Surrogate-model predictions

Fm-3m CoSi2(110) on Fd-3m Si(110) | surrogate r²SCAN+rVV10 (remark: this method failed a lab check: work of separation) | interfacial work of separation: 3.2 J/m²
perovskite CaSnO3(010) grown on SrZn2P2(10-11) | surrogate r²SCAN+rVV10 | interfacial work of separation: 1.3 J/m²
Ta2N(11-2-1) grown on Sn(100) | surrogate r²SCAN+rVV10 | interfacial work of separation: 2.4 J/m²
CaZn2P2(0001) grown on Pd3P2S8(0001) | surrogate r²SCAN+rVV10 | interfacial work of separation: 0.2 J/m²
HgCdTe2(100) [zincblende (110)] grown on CsH(100) | surrogate r²SCAN+rVV10 | interfacial work of separation: 0.2 J/m²
CaMg2Bi2(10-11) grown on BeO(11-20) | surrogate r²SCAN+rVV10 | interfacial work of separation: 0.4 J/m²
CuPd(110) coating on Ta2B(101) (CuAl2 structure) | surrogate r²SCAN+rVV10 (remark: this method has passed no lab check, and failed one on pairs that react) | interfacial work of separation: 4.6 J/m²
In(110) grown on HgCdTe2(001) [zincblende (100)] | surrogate r²SCAN+rVV10 (remark: this method failed a lab check: work of separation) | interfacial work of separation: 0.5 J/m²
Pm-3m HoRh(100) on Pnma PtSi(101) | surrogate r²SCAN+rVV10 | interfacial work of separation: 3.9 J/m²
Ce(001) coating on O-terminated PdCoO2(0001) (delafossite structure) | surrogate r²SCAN+rVV10 (remark: this method has passed no lab check, and failed one on pairs that react) | interfacial work of separation: 5.4 J/m²
PdTe2(0001) grown on AgYTe2(101) | surrogate r²SCAN+rVV10 (remark: this method failed a lab check: work of separation) | interfacial work of separation: 0.5 J/m²
Pd16S7(110) grown on Sr3BiN(110) | surrogate r²SCAN+rVV10 (remark: this method failed a lab check: work of separation) | interfacial work of separation: 2 J/m²